1. Cs$_{4}$Sr$_{4}$Cu$_{8}$O$_{17}$ (cesium strontium copper oxide) in C2/m, No. 12, (001) surface plane: ML-DFT-r2SCAN E$_{surf}$ 0.18 J/m2
2. SrCr2O4 in F-43m, (311) surface, from the bulk band edges: ML-r²SCAN+U ionization potential 4.37 eV
3. BiMnO$_{5}$ (bismuth manganese oxide) in R3m, No. 160: ML-DD-r²SCANH with spin-orbit coupling predicted bandgap energy 2.34 eV
4. Sc$_{3}$In/CdZnTe$_{2}$(110): ML-r²SCAN with HSE06 band edges (remark: this method failed a lab check) n-type SBH 0.24 eV